Learned estimates of DFT results for known or invented materials (not first-principles results).

formula & theory & remark & result \\
\hline
junction between InGaP (In content 62.5%) and Al0.25Ga0.75As0.8125Sb0.1875 on a (001) GaAs substrate & ML-HSE06 with spin–orbit coupling & this method failed a lab check & E_v(In0.625Ga0.375P) - E_v(Al0.25Ga0.75As0.8125Sb0.1875) -0.6 eV \\
junction between AlAs and In0.625Al0.375As0.125P0.875 on a (110) GaAs substrate & ML-HSE06 with spin–orbit coupling & this method failed a lab check & E_v(AlAs) - E_v(In0.625Al0.375As0.125P0.875) -0.1 eV \\
junction between InAsP (P content 62.5%) and InAsP (P content 12.5%) on a (110) InP substrate & ML-HSE06 with spin–orbit coupling & this method failed a lab check & E_v(InAs0.375P0.625) - E_v(InAs0.875P0.125) -0.3 eV \\
junction between HgMgS (Hg content 18.75%) and InAlAs (In content 50%) on a (001) GaAs substrate & ML-HSE06 with spin–orbit coupling & this method failed a lab check & E_v(Hg0.1875Mg0.8125S) - E_v(In0.5Al0.5As) -1.8 eV \\
GaSb/MgSe0.875Te0.125 on MgSe(001) & ML-HSE06 with spin–orbit coupling & this method failed a lab check & E_v(GaSb) - E_v(MgSe0.875Te0.125) 2.2 eV \\
junction between HgZnTe (Hg content 68.75%) and CdSTe (Te content 68.75%) on a (001) CdTe substrate & ML-HSE06 with spin–orbit coupling & this method failed a lab check & E_v(Hg0.6875Zn0.3125Te) - E_v(CdS0.3125Te0.6875) 0.4 eV \\
In0.0625Al0.875Ga0.0625N/Al0.8125Ga0.1875N on GaN(0001) & ML-HSE06 with spin–orbit coupling & this method failed a lab check & E_v(In0.0625Al0.875Ga0.0625N) - E_v(Al0.8125Ga0.1875N) -0.1 eV \\
InAs/In0.5625Al0.4375As0.875Sb0.125 on InP(001) & ML-HSE06 with spin–orbit coupling & this method failed a lab check & E_v(InAs) - E_v(In0.5625Al0.4375As0.875Sb0.125) 0.2 eV \\